{"compound": "cubic NbIr3(110) on cubic Li3Sb(110)", "method": "ML-r2SCAN+rVV10 with HSE06 band edges", "remark": "this method failed a lab check", "electron barrier [eV]": 0.62}
{"compound": "Fm-3m Al(111) on Pm-3m RbHgF3(100)", "method": "ML-r2SCAN+rVV10 with HSE06 band edges", "remark": "this method failed a lab check", "electron barrier [eV]": -0.17}